| compound | method | remark | density [g/cm³] |
|---|---|---|---|
| a-Se₇₄Ga₁₁Te₁₀Ti₅ | ML-r²SCAN+rVV10 | a learned potential made the glass | 4.55 |
| a-ZnO–WO₃–GeO₂–Ga₂O₃ (54 mol% ZnO, 28.6 mol% WO₃, 11.6 mol% GeO₂, 5.8 mol% Ga₂O₃) | ML-r²SCAN+rVV10 | a learned potential made the glass | 5.71 |
| amorphous Ta₆₃Zr₁₉Ti₁₂Pd₆ alloy | ML-DFT (r2SCAN) | a learned potential made the glass | 12.61 |
| a-Al₂O₃–TiO₂–La₂O₃ (50.4 mol% Al₂O₃, 45 mol% TiO₂, 4.7 mol% La₂O₃) | ML-r²SCAN+rVV10 | a learned potential made the glass | 3.69 |
| a-ZrO₂-P₂O₅ (molar ratio 94.7:5.3) | ML-r²SCAN+rVV10 | a learned potential made the glass | 5.18 |
| amorphous Co₇₀B₂₁W₅C₄ alloy | ML-DFT (r2SCAN) | a learned potential made the glass | 9.11 |
| amorphous In55B29Sr16 oxide | ML-r²SCAN+rVV10 | a learned potential made the glass | 5.44 |
| a-Se₅₃Si₂₄S₂₃ | ML-r²SCAN+rVV10 | a learned potential made the glass | 3.03 |